{"compound": "4H-SiC(0001) covered by NiGa", "method": "ML-r²SCAN with HSE06 band edges", "remark": "this method failed a lab check", "n-type barrier height [eV]": 1.36}
{"compound": "ZrCu5 on AlN(0001)", "method": "ML-r²SCAN with HSE06 band edges", "remark": "this method failed a lab check", "n-type barrier height [eV]": 2.75}
{"compound": "In₂AsP(001) covered by AuIn₂", "method": "ML-r²SCAN with HSE06 band edges", "remark": "this method failed a lab check", "n-type barrier height [eV]": 0.06}
{"compound": "ZrNi2Ga on CdTe(001)", "method": "ML-r²SCAN with HSE06 band edges", "remark": "this method failed a lab check", "n-type barrier height [eV]": 0.29}
{"compound": "ZnO(0001) covered by Ta₃Sn", "method": "ML-r²SCAN with HSE06 band edges", "remark": "this method failed a lab check", "n-type barrier height [eV]": -0.69}
{"compound": "BP(001) covered by La₃Se₄", "method": "ML-r²SCAN with HSE06 band edges", "remark": "this method failed a lab check", "n-type barrier height [eV]": 0.92}
{"compound": "Pd2B on diamond(001)", "method": "ML-r²SCAN with HSE06 band edges", "remark": "this method failed a lab check", "n-type barrier height [eV]": 4.42}
{"compound": "β-Ga₂O₃(100) covered by HfSc₃", "method": "ML-r²SCAN with HSE06 band edges", "remark": "this method failed a lab check", "n-type barrier height [eV]": 0.07}
{"compound": "AlN(0001) covered by MoSi₂", "method": "ML-r²SCAN with HSE06 band edges", "remark": "this method failed a lab check", "n-type barrier height [eV]": 2.83}
{"compound": "GaN(0001̄) covered by TaB₂", "method": "ML-r²SCAN with HSE06 band edges", "remark": "this method failed a lab check", "n-type barrier height [eV]": 0.92}
{"compound": "Si(111) covered by WGe₂, with S segregated at the interface", "method": "ML-r²SCAN with HSE06 band edges", "remark": "this method failed a lab check", "n-type barrier height [eV]": 0.40}
{"compound": "CoSi2 on ZnO(0001)", "method": "ML-r²SCAN with HSE06 band edges", "remark": "this method failed a lab check", "n-type barrier height [eV]": -0.80}
{"compound": "AlGaN₂(0001̄) covered by RhPb", "method": "ML-r²SCAN with HSE06 band edges", "remark": "this method failed a lab check", "n-type barrier height [eV]": 3.04}
{"compound": "Ga₂AsSb(110) covered by NiB", "method": "ML-r²SCAN with HSE06 band edges", "remark": "this method failed a lab check", "n-type barrier height [eV]": 0.07}
{"compound": "O-terminated diamond(110) covered by Hf₂Ni", "method": "ML-r²SCAN with HSE06 band edges", "remark": "this method failed a lab check", "n-type barrier height [eV]": 3.00}
{"compound": "PdBi2 on AlN(10-10)", "method": "ML-r²SCAN with HSE06 band edges", "remark": "this method failed a lab check", "n-type barrier height [eV]": 2.95}
{"compound": "InGaAs₂(110) covered by HfOs", "method": "ML-r²SCAN with HSE06 band edges", "remark": "this method failed a lab check", "n-type barrier height [eV]": -0.22}
{"compound": "GaP(110) covered by TaIr₃", "method": "ML-r²SCAN with HSE06 band edges", "remark": "this method failed a lab check", "n-type barrier height [eV]": 1.10}
{"compound": "YPd3 on Si(001), with segregated As", "method": "ML-r²SCAN with HSE06 band edges", "remark": "this method failed a lab check", "n-type barrier height [eV]": 0.40}
{"compound": "Si(110) covered by Mn₅Si₃", "method": "ML-r²SCAN with HSE06 band edges", "remark": "this method failed a lab check", "n-type barrier height [eV]": 0.45}
{"compound": "Si(001) covered by HfNi₂Ga", "method": "ML-r²SCAN with HSE06 band edges", "remark": "this method failed a lab check", "n-type barrier height [eV]": 0.40}
{"compound": "Tm on ZnO(000-1)", "method": "ML-r²SCAN with HSE06 band edges", "remark": "this method failed a lab check; 4f levels left out", "n-type barrier height [eV]": -0.09}
{"compound": "CdS(0001̄) covered by NbRh₃", "method": "ML-r²SCAN with HSE06 band edges", "remark": "this method failed a lab check", "n-type barrier height [eV]": 0.40}
{"compound": "InAs(001) covered by Pd₃Pb", "method": "ML-r²SCAN with HSE06 band edges", "remark": "this method failed a lab check", "n-type barrier height [eV]": -0.31}
{"compound": "GdSi2 on AlAs(001)", "method": "ML-r²SCAN with HSE06 band edges", "remark": "this method failed a lab check; 4f levels left out", "n-type barrier height [eV]": 0.84}
{"compound": "Zr2Si on GaN(10-10)", "method": "ML-r²SCAN with HSE06 band edges", "remark": "this method failed a lab check", "n-type barrier height [eV]": 0.78}
{"compound": "GaAs(001) covered by ScRh", "method": "ML-r²SCAN with HSE06 band edges", "remark": "this method failed a lab check", "n-type barrier height [eV]": 0.41}
{"compound": "CdZnTe₂(001) covered by TiAl₂", "method": "ML-r²SCAN with HSE06 band edges", "remark": "this method failed a lab check", "n-type barrier height [eV]": 0.68}
{"compound": "4H-SiC(0001̄) covered by Au₃Zn", "method": "ML-r²SCAN with HSE06 band edges", "remark": "this method failed a lab check", "n-type barrier height [eV]": 1.59}
{"compound": "Zr3Ir on O-terminated diamond(001)", "method": "ML-r²SCAN with HSE06 band edges", "remark": "this method failed a lab check", "n-type barrier height [eV]": 3.29}
{"compound": "β-Ga₂O₃(100) covered by CoAl", "method": "ML-r²SCAN with HSE06 band edges", "remark": "this method failed a lab check", "n-type barrier height [eV]": 0.02}
{"compound": "Sc2Pt on Si(110)", "method": "ML-r²SCAN with HSE06 band edges", "remark": "this method failed a lab check", "n-type barrier height [eV]": 0.30}